These calculated values have been blurred a little, so none is exact.

Approximate r2SCAN meta-GGA puts the highest transition-state energy among solute hops for P migration by the vacancy mechanism in Ge (Fd-3m, diamond-cubic, on Ge's site, paired with a vacancy of Ge, charge -2, unpaired electrons: 1) (remark: At the lowest form or the saddle a carrier is only weakly bound, and spreads over much of the supercell) at about 1.29 eV.
Checked the approximate HSE06 hybrid DFT highest transition-state energy among solute hops for diffusion of boron-site indium via boron vacancies in zinc-blende AsB (F-43m, q=-3) (remark: The r2SCAN search in 216 sites also met a path whose top is at only about 3.4 eV) and got 1.37 eV.
For diffusion of scandium-site magnesium via scandium vacancies in bixbyite O3Sc2 (Ia-3, q=-4) (remark: The guest and the vacancy have formal charges of one sign, so they may repel, and be kept together only by the definition), the highest transition-state energy among solute hops at the approximate HSE06 hybrid DFT level of theory is 1.90 eV.
Based on approximate r2SCAN meta-GGA, the highest transition-state energy among solute hops for diffusion of yttrium-site indium via yttrium vacancies in bixbyite O3Y2 (Ia-3, q=-3) is estimated at 2.8 eV.
Estimated highest transition-state energy among solute hops for diffusion of titanium-site rhenium via titanium vacancies in hcp Ti (P63/mmc) (approximate r2SCAN meta-GGA): 0.95 eV.
For a system consisting of diffusion of oxygen-site chlorine via oxygen vacancies in hexagonal La2O3 (P-3m1, q=+1) (remark: If the spin changes on the way, to 2 unpaired electrons, the barrier in r2SCAN could be as low as 2.40 eV; If the spin changes on the way, to 2 unpaired electrons, the barrier in HSE06 could be as low as 2.57 eV), the approximate HSE06 hybrid DFT highest transition-state energy among solute hops is about 2.46 eV.
The approximate HSE06 hybrid DFT highest transition-state energy among solute hops for In migration by the vacancy mechanism in Y2O3 (Ia-3, bixbyite, on Y's site, paired with a vacancy of Y, charge -3) is about 2.41 eV.
Here the highest transition-state energy among solute hops for Sn migration by the vacancy mechanism in BAs (F-43m, zinc-blende, on B's site, paired with a vacancy of B, charge -2) (remark: The r2SCAN search in 216 sites also met a path whose top is at only about 3.6 eV) is given by approximate HSE06 hybrid DFT as about 1.9 eV.
[approximate r2SCAN meta-GGA] The highest transition-state energy among solute hops for diffusion of titanium-site palladium via titanium vacancies in NTi is 0.79 eV.
System: diffusion of hafnium-site niobium via hafnium vacancies in polar orthorhombic HfO2 (Pca21, q=-3) (remark: The r2SCAN search in the smaller supercell gave a path whose top lies 0.3 eV above this path's highest saddle in that same cell); functional: approximate r2SCAN meta-GGA; highest transition-state energy among solute hops: about 2.54 eV.
The highest transition-state energy among solute hops obtained with approximate r2SCAN meta-GGA for Au migration by the vacancy mechanism in Ni (Fm-3m, fcc, on Ni's site, paired with a vacancy of Ni) is 0.8 eV.
Note that the approximate r2SCAN meta-GGA highest transition-state energy among solute hops for diffusion of cobalt-site vanadium via cobalt vacancies in hcp Co (P63/mmc) is about 0.20 eV.
The short answer is that the approximate HSE06 hybrid DFT highest transition-state energy among solute hops for Hf migration by the vacancy mechanism in AlN (P63mc, wurtzite, on Al's site, paired with a vacancy of Al, charge -2) is 1.1 eV.
The approximate r2SCAN meta-GGA value of the highest transition-state energy among solute hops for diffusion of titanium-site hafnium via titanium vacancies in anatase O2Ti (I41/amd, q=-4) (remark: The r2SCAN search in 216 sites also met a path whose top is at only about 2.3 eV) is about 2.59 eV.
Result for Te migration by the vacancy mechanism in GaAs (F-43m, zinc-blende, on As's site, paired with a vacancy of As, charge -2), approximate HSE06 hybrid DFT level, highest transition-state energy among solute hops: about 2.6 eV.
The approximate r2SCAN meta-GGA value of the highest transition-state energy among solute hops for N migration by the vacancy mechanism in BeO (P63mc, wurtzite, on O's site, paired with a vacancy of O, charge -1) (remark: At the highest saddle the closed shell isn't the lowest electronic state) is 5.41 eV.
Question: For diffusion of gallium-site boron via gallium vacancies in GaN (q=-3), what is the highest transition-state energy among solute hops in approximate r2SCAN meta-GGA? Answer: 2.0 eV.
